Learned estimates of DFT results for possibly hypothetical materials (not calculations)

compound & space group & theory & incompressibility [GPa] \\
\hline
W$_9$Pb$_3$Ag$_3$Zn$_8$ & Pmm2 & ML-r²SCAN & 118 \\
MgZn2Ti3O8 & Pmm2 & ML-r²SCAN+U & 163 \\
ZnF$_2$ & Fm$\bar{3}$m & ML-r²SCAN & 133 \\
In$_3$Ge$_9$Se$_3$S$_{12}$N & P2/m & ML-r²SCAN & 27.3 \\